Formula & Space group & Case & Theory & Remark & Result \\
\hline
trigonal PON & P3$_{2}$, No. 145 & P on the O site ($\mathrm{P_{O}}$) & ML-r2SCAN+rVV10 with HSE06 band edges & further charges may be stable & transition level above valence band (+1/0) 2.15 eV \\
hexagonal Pt$_{9}$Cu$_{3}$O$_{5}$ & P$\bar{6}$2m, No. 189 & - & ML-r²SCAN & - & formation energy -0.20 eV/atom \\
monoclinic CrSi$_{2}$O$_{6}$ & C2/c, No. 15 & - & ML-r2SCAN+U & - & shear modulus 72 GPa \\
Ru(0001)/α-In$_{2}$Se$_{3}$ monolayer (octahedral In down) contact & - & - & ML-r2SCAN+rVV10 & - & unrelaxed work of separation 2.13 J/m² \\
orthorhombic ZrIn$_{10}$S$_{10}$ & Pbam, No. 55 & - & ML-r2SCAN+rVV10 & - & hole mass 0.75 m_e \\
non-crystalline Ge$_{0.32}$Si$_{0.26}$As$_{0.22}$Sb$_{0.2}$ & - & - & an ML model of a learned potential & - & density 4.79 g/cm³ \\
monoclinic In$_{3}$Te$_{9}$MoAu & Cm, No. 8 & - & ML-r2SCAN+rVV10 & - & formation energy -0.21 eV/atom \\
Sn & Fd-3m & dilute Ru solute & ML-r²SCAN & - & heat of solution from its element 2.07 eV \\